Properties predicted by machine learning for possibly hypothetical materials (not simulated directly):

## titanium (Ti) (P6/mmm), Cu at infinite dilution
ML-r2SCAN results
solution energy E_sol (elemental solute reference): 0.4 eV

## elemental magnesium (Mg) (Fm-3m), Si at infinite dilution
ML-r2SCAN results
solution energy E_sol (elemental solute reference): 0.1 eV